Estimated by a model fitted to DFT

When NaBr(110) [Fm-3m] on a BaI2(101) [Pnma] substrate is calculated with ML-predicted r2SCAN+rVV10, the work per unit area to separate the interface into two free surfaces is 0.3 J/m^2.
We ran ML-predicted r2SCAN+rVV10 on Pd3Sn(100) [Pm-3m] on a LaTe(100) [Fm-3m] substrate and found that its work per unit area to separate the interface into two free surfaces is 2.6 J/m^2.
We ran ML-predicted r2SCAN+rVV10 on Bi4Se3(0001) [R-3m] on a VRh3(100) [Pm-3m] substrate and found that its work per unit area to separate the interface into two free surfaces is 2.8 J/m^2.
We ran ML-predicted r2SCAN+rVV10 on TiC(100) [Fm-3m] on a Na2HgO2(001) [I4/mmm] substrate (remark: this method failed a lab check: work of separation) and found that its work per unit area to separate the interface into two free surfaces is 0.4 J/m^2.